Estimates, from a fitted model

ML-estimated volume per atom V₀ [Å³]
FeCeKC6N6: 17.52
HYTe2S6: 23.3
CoF2.85I0.15: 12.86
Bi5Pr3O12: 16.61
Pb2SrC2O6F2: 13.50
Ru2PdMgO6: 10.68
EuMnS2O8: 12.69
RbBa4Ta3O12: 15.51
NaHf2CoF11: 13.91
Na4MnSe4S4O18: 14.28
orthorhombic AlSbH9Eu3Cl3 (Pnma, #62): 16.63
ScCs3P2O8: 16.78
V4Al43Gd6: 17.70
triclinic Mn9Ge8Al2H8O32 (P-1, #2): 10.86
Ca3Nb2NiO9: 11.84
RhTbBa3O6: 16.09
samarium pyrogermanate (Sm2Ge2O7): 13.20
BiEu3Se2O9: 14.55
RuMnLa2O6: 12.64
Li22Fe2S3O23: 9.81
orthorhombic MnBC5Br2O5 (Fdd2, #43): 18.31
TbSiNi: 17.20
Ca2.99Mg0.01Fe1.97Al0.03Si3O12: 10.95
Au0.8C0.2: 16.20
orthorhombic cesium tetrachloroaurate(III) (CsAuCl4) (Pnma, #62): 31.1
Sr2Fe0.74Hg0.0125Ni0.2375Te0.9O6: 12.46
TaCuS2: 16.61
MnMg4Ge2CO11: 10.92
AgZn3GdSrSe6: 23.9
TaNd2Rb3O4F6: 17.27
SnGdGe2: 21.8
Ir4Sn3SrO12: 11.78